Surrogate-model predictions

cubic CeO2(110)/trigonal BeF2(01-11) by ML-estimated r2SCAN+rVV10 → interface separation energy 0.95 J m⁻²
cubic YbHg(111)/cubic Ir3Ge7(110) by ML-estimated r2SCAN+rVV10 → interface separation energy 2.2 J m⁻²
Mo(110)/wurtzite-type GaN(10−10) interface by ML-estimated r2SCAN+rVV10 (remark: this method failed its lab check) → work of interfacial separation per unit area 3.06 J m⁻²
Pmmn Ag3Sn(021) on I41/amd YSi2(101) by ML-estimated r2SCAN+rVV10 → interface separation energy 1.79 J m⁻²
cubic Ir3Ge7(100)/cubic ScPdSb(100) by ML-estimated r2SCAN+rVV10 (remark: this method failed a lab check: work of separation) → interface separation energy 2.1 J m⁻²
tetragonal MoSi2(110)/cubic SnTe(111) by ML-estimated r2SCAN+rVV10 (remark: this method failed a lab check: work of separation) → interface separation energy 1.16 J m⁻²
orthorhombic Sb2Se3(100)/cubic Na2Se(110) by ML-estimated r2SCAN+rVV10 → interface separation energy 0.3 J m⁻²
tetragonal CoSn2(101)/NaTl-type LiGa(110) by ML-estimated r2SCAN+rVV10 → interface separation energy 1.33 J m⁻²
1T-PtTe2(0001)/tetragonal BiOI(001) by ML-estimated r2SCAN+rVV10 (remark: this method failed a lab check: work of separation) → interface separation energy 0.25 J m⁻²
B2 ErMg(111)/fcc Rh(111) by ML-estimated r2SCAN+rVV10 → interface separation energy 4.18 J m⁻²
Pm-3m LuPd(110) on Pm-3m CoGa(110) by ML-estimated r2SCAN+rVV10 → interface separation energy 3.02 J m⁻²
hexagonal MgB2(10-11)/bcc Nb(110) by ML-estimated r2SCAN+rVV10 → interface separation energy 3.61 J m⁻²
Cmcm LaRh(010) on Ia-3 In2O3(110) by ML-estimated r2SCAN+rVV10 (remark: this method failed a lab check: work of separation) → interface separation energy 2.32 J m⁻²
hexagonal Zr(0001)/trigonal Rb2PtC2(10-10) by ML-estimated r2SCAN+rVV10 (remark: this method failed a lab check: work of separation) → interface separation energy 0.66 J m⁻²
CsCl-type SmRh(100)/hexagonal MoN(10-10) by ML-estimated r2SCAN+rVV10 → interface separation energy 3.77 J m⁻²
L12 VRh3(111)/hexagonal Mo2GaC(0001) by ML-estimated r2SCAN+rVV10 → interface separation energy 5.48 J m⁻²